ML estimates for known or invented materials (not calculations).

With ML-r2SCAN, we obtain for a film of Mo₃Ta on a-HfSiO₄ (remark: a learned potential made the glass) a work of separation with slabs frozen at the interface geometry of 1.9 J m-2.
With ML-HSE06, we obtain for Ba₃O₉Sb₂Sr (C2/c, monoclinic) an electronic part of the relative permittivity (εel) of 3.4.
With ML-r2SCAN+rVV10, we obtain for Ca₂O₄Pb (Pnma, orthorhombic) (remark: without LO-TO splitting) a highest optical phonon frequency at Γ of 628 1/cm.
Calculations on a Ga₀.₈₁₂₅In₀.₁₈₇₅N/Ga₀.₆₈₇₅Al₀.₃₁₂₅Sb heterostructure on GaN(0001) with ML-HSE06+SOC (remark: this method failed a lab check) yield a valence band offset (In₀.₁₈₇₅Ga₀.₈₁₂₅N relative to Al₀.₃₁₂₅Ga₀.₆₈₇₅Sb) of -1.5 eV.
Calculations on CsF₆MoZn (Imma, orthorhombic) with ML-PBEsol+U yield an electronic part of the relative permittivity (εel) of 2.5.
Calculations on BaCuO₂ (P6/mmm, hexagonal) with ML-r2SCAN (remark: without LO-TO splitting) yield a highest optical phonon frequency at Γ of 585 1/cm.
Calculations on a (110)-oriented surface of AcCa₂N₄Nb (Pmn2₁, orthorhombic) with ML-r2SCAN yield an ionization energy of 2.6 eV.
Calculations on IrNi₂Zn₄ (I4/mmm, tetragonal) with ML-r2SCAN yield an estimated electronic band gap of 0.0 eV.
Calculations on the Ba_Rb defect in O₂RbTm (R3̄m, rhombohedral) (Δμ at the growth limit of lowest defect ΔHf) with ML-r2SCAN with HSE06 band edges (remark: further charges may be stable) yield an E_form (EF at midgap) of -0.1 eV.
With ML-HSE06, we obtain for MgSbZr (P4/nmm, tetragonal) an estimated electronic band gap of 0.0 eV.
With ML-r2SCAN, we obtain for Be₆Er₄H₂₁I₇Zn₂ (P1̄, triclinic) a mh of 1.6 m0.
With ML-r2SCAN+rVV10, we obtain for PrB₆(111) with a RuGa₂(010) overlayer (remark: this method failed a lab check) a work of separation W_sep of 2.1 J m-2.
With ML-r2SCAN, we obtain for AgBa₆PdRh₂ (R3, rhombohedral) an ωp of 2.0 eV.
With ML-r2SCAN+rVV10 with HSE06 band edges, we obtain for Fm-3m Ag(111) on Pnma Sr2Sn(001) (remark: this method failed a lab check) a Schottky barrier Φn of 0.4 eV.
Calculations on B₃S₁₀Y₃ (P4₂, tetragonal) with ML-HSE06, on the structure from r2SCAN yield an ion-clamped dielectric constant from the HSE06 hybrid functional of 5.8.
With ML-r2SCAN+rVV10, we obtain for Li₂P₆S₂₂Ti₂₉ (P4/mmm, tetragonal) a compression modulus of 120 GPa.
With ML-r2SCAN+rVV10, we obtain for Co₅La₁₂S (C2/m, monoclinic) an enthalpy of formation of -0.2 eV/atom.
With ML-HSE06, we obtain for Sr4BiV6MoO22 (P1) an electronic part of the relative permittivity (εel) of 4.2.
With ML-r2SCAN+U, we obtain for the (11-20) surface of PbZnCoF6 (P-31c) (from the bulk band edges) an ionization energy of 6.9 eV.
Calculations on a β-Sc₂O₃/β-AlGaO₃ heterostructure on β-Ga₂O₃(010) with an ML model of a dielectric-dependent hybrid+SOC (remark: this method failed a lab check) yield a valence band offset (β-Sc₂O₃ relative to β-AlGaO₃) of 0.1 eV.
With ML-r2SCAN, we obtain for crystalline NiZrN2 on amorphous ZrO2 with 2 O/nm² between them (remark: a learned potential made the glass) a work of separation with slabs frozen at the interface geometry of 3.7 J m-2.
Calculations on Ac₃Ag₁₄Cs₇S₄Te₁₄ (Pm3̄m, cubic) with ML-r2SCAN yield an ωp of 1.9 eV.
Calculations on ScRh2Ru (P4mm) with ML-r2SCAN yield an enthalpy of formation of -0.4 eV/atom.
Calculations on a (211)-oriented surface of AsAu₂Ca₂ (P4/mbm, tetragonal) with ML-r2SCAN+rVV10 yield a surface formation energy of 0.8 J m-2.